All values below are estimates from a machine-learned model of what the named method would give, not calculations or measurements. Some random noise has been added.

What does ML-estimated r2SCAN give for the interfacial segregation energy of an extra manganese atom between lattice sites at the interface of ErGa2 (relaxed from COD 1525485) on SiGe(001) (remark: an idealized interface)? about -2.5 eV.
Note on the Co(0001)/CaF2(111) interface after the addition of oxygen at an areal density of 9.2 nm^-2 (remark: this method failed a lab check: a work of adhesion's change between two substrates): work of separation (relaxed, with the impurity staying on whichever surface gives the lower energy) with ML-estimated r²SCAN+rVV10 is 0.5 J m⁻².
The entry for a cobalt substitutional paired with interstitial silver in Ge records the ML-estimated HSE06 pairing energy for neutral pair from neutral constituents (positive means attraction) as 1.7 eV.
System: Ni(001) deposited over 8.6 fluorine atoms per square nanometre on N-terminated ε-TaN-type TaN(11-21) (remark: not checked against measurements); functional: ML-estimated r2SCAN; work of separation (relaxed separated slabs minus the joined interface, per unit area, with the impurity on its preferred side): 0.7 J m⁻².
In the case of substitutional aluminum at the Nb/SiGe(001) interface (remark: an idealized interface), the energy of segregation (dopant at the optimal interface site minus dopant in the semiconductor) from ML-estimated r2SCAN is -0.7 eV.
Modelling substitutional carbon at the boundary between Si(111) and a film of Pd2Ge (remark: an idealized interface) with ML-estimated r2SCAN, one finds that the segregation energy (negative when the best interface site is more stable than a site inside the semiconductor) is -0.6 eV.
Density functional theory with ML-estimated HSE06 puts the binding energy (positive if they attract) (between neutral defects) for Mo in an interstitial position neighboring a Bi atom occupying an O lattice site in C-type Sc2O3 at 2.9 eV.
ML-estimated HSE06 puts the interstitial-to-cluster binding energy for the complex formed when an interstitial tantalum atom joins a cluster of three Zn substituted next to a vacancy in diamond cubic elemental silicon (Fd3̄m) (remark: all defects neutral) at 2.3 eV.
Density functional theory with ML-estimated r2SCAN puts the segregation energy (energy change on moving the dopant from inside the semiconductor to its most stable interface site) for interstitial titanium at the ReSi/Si(111) interface (remark: an idealized interface) at about -1.4 eV.
This section concerns a film of Rh(111) on VN(001) with a sheet density of 5.4e14 chlorine atoms per cm² at the interface (remark: this method has passed no lab check, and failed one on pairs that react), whose work of separation in ML-estimated r²SCAN+rVV10 is 0.7 J m⁻².
According to ML-estimated HSE06, the interstitial binding energy (relative to the existing neutral cluster and a distant neutral interstitial, positive if bound) for one nickel atom in an interstitial position trapped by the vacancy-dopant cluster BeV in diamond-cubic germanium (Fd-3m) equals 2.9 eV.
For the Li/Si(001) heterointerface hosting an interstitial zinc atom (remark: an idealized interface), ML-estimated r2SCAN gives the interfacial segregation energy as -2.09 eV.
System: a complex of interstitial Co and a substitutional Ba dopant in diamond-cubic germanium (Fd-3m, No. 227); functional: ML-estimated HSE06; association energy (neutral defects, energy cost of separating the pair): about 2.4 eV.
The table lists the ML-estimated r2SCAN dopant segregation energy (positive if the dopant prefers the semiconductor interior to every interface site) for a single boron interstitial at the SiGe(001) face beneath a layer of LaSi (FeB type) (remark: an idealized interface) as -3.64 eV.
When a Be–B defect pair (Be_{Ge}–B_{Ge}) in α-Ge is treated with ML-estimated HSE06, the association energy (neutral defects, positive = bound) is -0.1 eV.
